# Values estimated by a neural network for materials that may not exist (not calculations)

With ML-r2SCAN+rVV10, we obtain for CaI$_2$ (0001) grown on TaGe$_2$ (0001) (remark: this method failed a lab check) a W$_{sep}$ of 0.34 J/m2.

With ML-r2SCAN+U, we obtain for Sr3Ta2O7 (I4/mmm) a compression modulus of 160 GPa.

Calculations on Sr$_2$LiAl$_{11}$Rh (Cmcm, No. 63) with ML-r2SCAN, from the Fermi surface yield an average plasma frequency ω$_p$ of 3.68 eV.

With ML-r2SCAN, we obtain for the (211) CsRb$_2$TiF$_7$ surface (P4/mbm, No. 127) (from the bulk band edges) an ionization potential (IP) of 6.71 eV.

With ML-r2SCAN+rVV10 with HSE06 band edges, we obtain for LaSn$_3$ (110) on top of Cu$_2$CdSiTe$_4$ (001) (remark: this method failed a lab check) a Schottky barrier to the conduction band of 0.36 eV.

Calculations on trigonal La$_2$O$_3$ (01$\bar{1}$1) grown on MgB$_9$N (10$\bar{1}$1) with ML-r2SCAN+rVV10 (remark: this method failed a lab check) yield a W$_{sep}$ of 2.00 J/m2.

With ML-HSE06 + spin-orbit coupling, we obtain for the In$_{0.0625}$Al$_{0.5}$Ga$_{0.4375}$As–ZnSe heterointerface, (110) orientation, at the in-plane lattice constant of GaAs (remark: this method failed a lab check) a valence band lineup (first layer measured from the second layer) of 0.78 eV.

With ML-r2SCAN with HSE06 band edges, we obtain for ZrNi on InAlAs2(110) (remark: this method failed a lab check) a Schottky barrier to the conduction band of 0.39 eV.